Formula  Space group  System  Theory  Remark  Result
Li2La20Ga4Si10Ni  P4mm  -  ML-r2SCAN  -  heat of formation -0.63 eV/atom
NaBO2  R-3c  -  ML-r2SCAN  -  hole effective mass mp* 3.6 m₀
Mg2PdF8  C2/m  -  ML-r2SCAN  -  heat of formation -2.70 eV/atom
Ag4SbAu4Cl  P4/mbm  -  ML-r2SCAN  -  heat of formation -0.08 eV/atom
CsKMg2F6  Cmcm  -  ML-r²SCAN+rVV10  without LO-TO splitting  highest-frequency Γ mode without LO–TO splitting 529 1/cm
NbMoIr6  P-6m2  -  ML-r2SCAN  -  heat of formation -0.52 eV/atom
Mg2PtAu4  I4/mmm  (1 0 0)-oriented surface  ML-r2SCAN  -  WF 4.51 eV
CuSe2  Pa-3  Cu migration by the interstitial mechanism, path: the easiest  ML-r²SCAN on a learned potential's paths  -  E_mig 0.21 eV